Values estimated by a neural network:

When MgBi2Te4 (space group R-3m) is calculated with ML-r2SCAN+rVV10, the low-frequency dielectric constant is 49.2.
When monoclinic K2RaV4O12 (space group P2_1, #4) (at 300 K) is calculated with ML-r²SCAN, the lattice thermal conductivity κ_l in the absence of isotopic disorder is 0.64 W/m-K.
We ran ML-r²SCAN on LaRhGa3 (space group I4mm) and found that its plasma frequency ω_p is 4.74 eV.
When orthorhombic Ho2YRu2 (space group Cmmm, #65) is calculated with ML-r²SCAN, the rigidity modulus is 35.6 GPa.
When a NbN(100) (Fm-3m)/CuNbO3(110) (C2/m) Schottky contact is calculated with ML-r2SCAN+rVV10 with HSE06 band edges (remark: this method failed a lab check), the n-type SBH is 0.35 eV.
We ran an ML model of a dielectric-dependent hybrid with spin–orbit coupling on the AgNbO3/K0.5Ag0.5NbO3 interface, pseudomorphic on NdGaO3(001) (remark: this method failed a lab check) and found that its VBO (first layer − the second layer) is 0.37 eV.
When the Y0.5Bi0.5ScO3/Sr0.5Ca0.5Zr0.5Ti0.5O3 interface, pseudomorphic on PrScO3(001) is calculated with an ML model of a dielectric-dependent hybrid with spin–orbit coupling (remark: this method failed a lab check), the CBO (second layer − the first layer) is -0.67 eV.
We ran ML-r²SCAN on the point defect V_Ga^{0} in cubic InGa3As4 (space group P-43m, #215) (Ga-rich) and found that its formation energy E_f is 3.56 eV.